Predictions of a model fitted to DFT for possibly hypothetical materials:

the InₓGa₁₋ₓAs (x = 0.375)/Hg₀.₃₇₅Zn₀.₁₂₅Mg₀.₅S heterojunction grown on InP(001) was studied in ML-HSE06 with spin–orbit coupling, where its estimated second layer's gap equals 2.13 eV. Within ML-HSE06 with spin–orbit coupling, the In₀.₆₂₅Ga₀.₃₇₅As₀.₃₇₅P₀.₆₂₅/InₓGa₁₋ₓP (x = 0.375) heterojunction grown on In₀.₁₂₅Al₀.₈₁₂₅Ga₀.₀₆₂₅As₀.₅Sb₀.₅(001) is found to have an estimated second layer's gap of 1.00 eV. Cd0.4375Mg0.5625S/In0.3125Al0.6875As0.125P0.875 on GaAs(001) was studied in ML-HSE06 with spin–orbit coupling, where its estimated second layer's gap equals 2.11 eV. the In₀.₂₅Ga₀.₇₅As₀.₈₁₂₅Sb₀.₁₈₇₅/In₀.₆₈₇₅Al₀.₀₆₂₅Ga₀.₂₅P heterojunction grown on InP(001) was studied in ML-HSE06 with spin–orbit coupling, where its estimated second layer's gap equals 1.44 eV. the InP/Zn₀.₄₃₇₅Cd₀.₅₆₂₅S₀.₆₈₇₅Se₀.₃₁₂₅ heterojunction grown on Ge(110) was studied in ML-HSE06 with spin–orbit coupling, where its estimated second layer's gap equals 2.16 eV. Within ML-HSE06 with spin–orbit coupling, the ZnₓCd₁₋ₓSe (x = 0.4375)/CdTe heterojunction grown on Zn₀.₃₇₅Cd₀.₆₂₅Se(001) is found to have an estimated second layer's gap of 0.98 eV. Within ML-HSE06 with spin–orbit coupling, the MgSe/In₀.₁₈₇₅Al₀.₅₆₂₅Ga₀.₂₅As heterojunction grown on Hg₀.₆₈₇₅Zn₀.₃₁₂₅Se(001) is found to have an estimated second layer's gap of 1.32 eV. the In₀.₁₂₅Al₀.₂₅Ga₀.₆₂₅As/InₓAl₁₋ₓP (x = 0.875) heterojunction grown on In₀.₁₂₅Al₀.₂₅Ga₀.₆₂₅As(110) was studied in ML-HSE06 with spin–orbit coupling, where its estimated second layer's gap equals 1.71 eV. the AlₓGa₁₋ₓP (x = 0.9375)/InₓAl₁₋ₓP (x = 0.75) heterojunction grown on InAs(001) was studied in ML-HSE06 with spin–orbit coupling, where its estimated second layer's gap equals 1.28 eV. Within ML-HSE06 with spin–orbit coupling, Si0.8125Ge0.1875/Si0.78125Ge0.21875 on Ge(001) is found to have an estimated second layer's gap of 0.521 eV. the AlₓGa₁₋ₓN (x = 0.0625)/MgₓZn₁₋ₓO (x = 0.375) heterojunction grown on GaN(0001) was studied in ML-HSE06 with spin–orbit coupling, where its estimated second layer's gap equals 3.50 eV. Within ML-HSE06 with spin–orbit coupling, the MgSe/InₓAl₁₋ₓP (x = 0.25) heterojunction grown on InP(001) is found to have an estimated second layer's gap of 1.72 eV. the InₓAl₁₋ₓAs (x = 0.5625)/ZnₓMg₁₋ₓSe (x = 0.875) heterojunction grown on GaAs(110) was studied in ML-HSE06 with spin–orbit coupling, where its estimated second layer's gap equals 2.45 eV. the Ge/InₓAl₁₋ₓAs (x = 0.5) heterojunction grown on InP(001) was studied in ML-HSE06 with spin–orbit coupling, where its estimated second layer's gap equals 1.44 eV. Within ML-HSE06 with spin–orbit coupling, the AlAs₁₋ₓPₓ (x = 0.75)/Ge heterojunction grown on AlAs₀.₂₅P₀.₇₅(001) is found to have an estimated second layer's gap of 0.67 eV. Within ML-HSE06 with spin–orbit coupling, the InSb/ZnS₁₋ₓTeₓ (x = 0.4375) heterojunction grown on Ge(110) is found to have an estimated second layer's gap of 2.16 eV.